Estimates for ideal, clean interfaces

We ran estimated r2SCAN+rVV10 on Im-3m Na(110) on R-3 Ba2BiSbO6(10-14) (remark: this method failed a lab check: work of separation) and found that its interface separation energy is 1.03 J m⁻².